# Machine-learning estimates (not simulated directly)

When Ag<sub>2</sub>InF<sub>5</sub> (No. 9) is calculated with ML-r2SCAN, the hole mass is 12 m_e. When a dilute Co solute in Nb (No. 194) is calculated with ML-r2SCAN+rVV10, the heat of solution from its element is 0.5 eV. When Ho<sub>2</sub>HgO<sub>4</sub> (No. 12) is calculated with ML-GW (G0W0 from r2SCAN) (remark: 4f levels left out), the estimated band gap is 4.2 eV. We ran ML-r2SCAN on La<sub>2</sub>GeTe (No. 123) and found that its bulk modulus is 57 GPa. When the (010) surface of Ho4PtSi3 (Pbcm) is calculated with ML-RPBE, the adsorption energy of O by RPBE is -2.3 eV. When LiZr2O2 (R-3m) is calculated with ML-HSE06, the estimated band gap is 0.0 eV. We ran ML-r2SCAN on amorphous GeTiO<sub>x</sub> (Ge:Ti = 89:11) (remark: a learned potential made the glass) and found that its formation energy is -2.2 eV/atom. We ran ML-r2SCAN+rVV10 on the ML platinum diselenide/vanadium diselenide interface and found that its unrelaxed work of separation is 0.3 J/m². We ran ML-HSE06 on La<sub>8</sub>GaAu<sub>7</sub>O<sub>24</sub> (No. 148) and found that its static permittivity is 18. When the junction between In<sub>x</sub>Ga<sub>1−x</sub>Sb (x = 0.1875) and Hg<sub>0.6875</sub>Zn<sub>0.3125</sub>S<sub>0.0625</sub>Se<sub>0.5625</sub>Te<sub>0.375</sub> on a (001) In<sub>0.475</sub>Al<sub>0.525</sub>As substrate is calculated with ML-HSE06 with spin–orbit coupling (remark: this method failed a lab check), the electron barrier from the first layer into the second is -1.0 eV. We ran ML-r2SCAN on the (110) surface of AlS (Fm-3m) and found that its work function is 4.1 eV. We ran ML-HSE06 on Sb<sub>2</sub>Se<sub>2</sub>S (No. 186) and found that its estimated band gap is 0.6 eV. When the (010) facet of BaIn<sub>4</sub>Fe<sub>5</sub>Au<sub>7</sub> (No. 65) is calculated with ML-r2SCAN, the surface energy is 0.8 J/m². We ran ML-r2SCAN+rVV10 on the ML titanium trisulfide/nickel ditelluride interface and found that its unrelaxed work of separation is 0.3 J/m². When Hf<sub>3</sub>CdB<sub>4</sub> (No. 166) is calculated with ML-r2SCAN, the bulk modulus is 167 GPa. When amorphous Zn63Ga27In10 oxide is calculated with ML-r2SCAN (remark: a learned potential made the glass), the static dielectric constant is 13. When the junction between Al<sub>0.875</sub>Ga<sub>0.125</sub>As<sub>0.5</sub>P<sub>0.5</sub> and In<sub>x</sub>Al<sub>1−x</sub>P (x = 0.625) on a (110) Ge substrate is calculated with ML-HSE06 with spin–orbit coupling (remark: this method failed a lab check), the hole barrier from the first layer into the second is -0.1 eV. We ran ML-r2SCAN+rVV10 on amorphous boron silicon oxynitride (B<sub>0.58</sub>Si<sub>0.42</sub>O<sub>1.041</sub>N<sub>0.446</sub>) (remark: a learned potential made the glass) and found that its formation energy is -2.1 eV/atom. When amorphous tungsten scandium oxynitride (W<sub>0.95</sub>Sc<sub>0.05</sub>O<sub>1.747</sub>N<sub>0.785</sub>) is calculated with ML-r2SCAN with HSE06's shift (remark: a learned potential made the glass; this method failed a lab check), the estimated Tauc gap is 3.2 eV. We ran ML-HSE06 with spin–orbit coupling on GaN/Mg0.125Zn0.875O on GaN(10−10) (remark: this method failed a lab check) and found that its electron barrier from the first layer into the second is -0.2 eV. When the ML bismuth oxychloride/platinum(100) interface is calculated with ML-r2SCAN+rVV10, the unrelaxed work of separation is 0.6 J/m². We ran an ML model of a learned potential on amorphous Te<sub>0.56</sub>Se<sub>0.29</sub>Ge<sub>0.1</sub>Sb<sub>0.05</sub> and found that its density is 5.2 g/cm³. We ran ML-r2SCAN+rVV10 on FrLi<sub>2</sub>I<sub>3</sub> (No. 115) and found that its mean electron mass is 0.3 electron masses. When Zn3Ag10Sn5Hg2Se20 (I222) is calculated with ML-GW (G0W0 from HSE06), the estimated band gap is 0.9 eV.